formula  symmetry  system  theory  work function [eV]
La2Ti3VO10  I-4m2, tetragonal  (100) facet  ML-r2SCAN meta-GGA  2.78